Machine-learning estimates, not calculations

monoclinic HfO2, single Cu interstitial and P at a site normally held by O side by side / surrogate HSE06 (remark: shallow levels aren't counted) / ε(0/-2) − E_V 5.07 eV